Machine-learning estimates, not calculations

According to ML-estimated r²SCAN+rVV10, RbHoS2(0001) with a Ti2AlN(0001) overlayer (remark: this method failed a lab check: work of separation) has a work of separation of 0.36 J/m2.
According to ML-estimated r²SCAN+rVV10, In(101)/Al-terminated Nb2AlC(0001) (remark: this method has passed no lab check, and failed one on pairs that react) has a work of separation of 1.8 J/m2.
At the ML-estimated r²SCAN+rVV10 level, LaInO3(110) with a HfTe3(001) overlayer (remark: this method failed a lab check: work of separation) shows a work of separation of 0.39 J/m2.
According to ML-estimated r²SCAN+rVV10, Ru(0001) with a NbSb2(10-1) overlayer has a work of separation of 2.55 J/m2.
At the ML-estimated r²SCAN+rVV10 level, Ga(010)/YF3(001) (remark: this method failed a lab check: a work of adhesion's change between two substrates) shows a work of separation of 0.45 J/m2.
At the ML-estimated r²SCAN+rVV10 level, Fm-3m TaC(100) on P-3m1 CaO2H2(0001) (remark: this method failed a lab check: work of separation) shows a work of separation of 0.51 J/m2.
At the ML-estimated r²SCAN+rVV10 level, AgAuF4(110) with a Li2S(110) overlayer shows a work of separation of 0.91 J/m2.
At the ML-estimated r²SCAN+rVV10 level, GeSe(100) with a Sc3InN(110) overlayer (remark: this method failed a lab check: work of separation) shows a work of separation of 1.71 J/m2.
At the ML-estimated r²SCAN+rVV10 level, AlSb(110) with a BaNb2O6(010) overlayer shows a work of separation of 1.04 J/m2.
At the ML-estimated r²SCAN+rVV10 level, YVO4(100) with a La2O2Se(0001) overlayer shows a work of separation of 1.23 J/m2.
At the ML-estimated r²SCAN+rVV10 level, LaCuO3(10-14) with a NbIr3(110) overlayer shows a work of separation of 4.25 J/m2.
At the ML-estimated r²SCAN+rVV10 level, Pm-3m PaIr3(111) on Fd-3m Si(111) (remark: this method failed a lab check: work of separation) shows a work of separation of 3.63 J/m2.
According to ML-estimated r²SCAN+rVV10, V3B4(112) with a body-centered cubic W(110) overlayer has a work of separation of 5.84 J/m2.
According to ML-estimated r²SCAN+rVV10, Ni3B(010) with a TaAs2(10-1) overlayer has a work of separation of 3.37 J/m2.
According to ML-estimated r²SCAN+rVV10, GaP(100) with a V3B2(201) overlayer (remark: this method failed a lab check: work of separation) has a work of separation of 3.02 J/m2.
According to ML-estimated r²SCAN+rVV10, Ag2BaSnSe4(010) with a TiSi2(010) (Fddd) overlayer (remark: this method failed a lab check: work of separation) has a work of separation of 1.17 J/m2.
At the ML-estimated r²SCAN+rVV10 level, rhombohedral MoS2(0001) with a CoSi2(111) overlayer (remark: this method failed a lab check: work of separation) shows a work of separation of 0.37 J/m2.
According to ML-estimated r²SCAN+rVV10, Im-3m V(110) on F-43m BeTe(110) (remark: this method failed a lab check: work of separation) has a work of separation of 1.94 J/m2.
According to ML-estimated r²SCAN+rVV10, hexagonal GaN(10-10) with a MgSiN2(010) overlayer has a work of separation of 1.99 J/m2.
At the ML-estimated r²SCAN+rVV10 level, PbS(100) with a CoGa(110) overlayer (remark: this method failed a lab check: work of separation) shows a work of separation of 1.22 J/m2.
At the ML-estimated r²SCAN+rVV10 level, R32 Ni3S2(10-11) on Im-3m Ra(100) shows a work of separation of 1.37 J/m2.
According to ML-estimated r²SCAN+rVV10, ZrOS(100) with an YPt3(100) overlayer (remark: this method failed a lab check: work of separation) has a work of separation of 2.54 J/m2.
At the ML-estimated r²SCAN+rVV10 level, Y3Al5O12(100) with a TiN(100) overlayer (remark: this method failed a lab check: work of separation) shows a work of separation of 1.14 J/m2.
At the ML-estimated r²SCAN+rVV10 level, Pt2Si(101) with a monoclinic MoTe2(001) overlayer shows a work of separation of 0.92 J/m2.
According to ML-estimated r²SCAN+rVV10, Th2N2Te(103) with a RbHoS2(10-14) overlayer has a work of separation of 1.04 J/m2.
According to ML-estimated r²SCAN+rVV10, Fm-3m Ni(100) on I-43m Ca4Al6O13(100) (remark: this method failed a lab check: work of separation) has a work of separation of 0.86 J/m2.
According to ML-estimated r²SCAN+rVV10, CuAl2(211) with a Pd(110) overlayer has a work of separation of 4.69 J/m2.
At the ML-estimated r²SCAN+rVV10 level, Os(0001) with an Y2C(0001) overlayer shows a work of separation of 3.8 J/m2.
At the ML-estimated r²SCAN+rVV10 level, hexagonal CdS(10-10) with a Fe3Al(100) overlayer (remark: this method failed a lab check: work of separation) shows a work of separation of 1.69 J/m2.
At the ML-estimated r²SCAN+rVV10 level, LaCuOSe(101) with a SrSi6N8(010) overlayer shows a work of separation of 1.63 J/m2.
According to ML-estimated r²SCAN+rVV10, I4/mmm Gd2BiO2(001) on P-421c Pd4S(001) has a work of separation of 3.42 J/m2.
According to ML-estimated r²SCAN+rVV10, AuSn(0001) with a TiAl3(112) overlayer has a work of separation of 2.57 J/m2.